# Neural-network predictions for known or invented materials (not calculations)

Within ML-r²SCAN, FeRh2Pt5 [#69] is found to have a plasma frequency ω_p of 4.95 eV.

Pd6Ag5Al [#65] was studied in ML-r²SCAN, where its plasma frequency ω_p equals 5.74 eV.

FeTaW3 [#12] was studied in ML-r²SCAN, where its plasma frequency ω_p equals 3.67 eV.

Within ML-r²SCAN, TiTaW4 [#65] is found to have a plasma frequency ω_p of 5.94 eV.

Within ML-r²SCAN, Mn5NbFeCo4Ni2 [#63] is found to have a plasma frequency ω_p of 2.87 eV.

Ni2Co3Te8 [#57] was studied in ML-r²SCAN, where its plasma frequency ω_p equals 2.42 eV.

SrCdSn [#186] was studied in ML-r²SCAN, where its plasma frequency ω_p equals 1.22 eV.

Within ML-r²SCAN, VWMnCo9 [#160] is found to have a plasma frequency ω_p of 2.91 eV.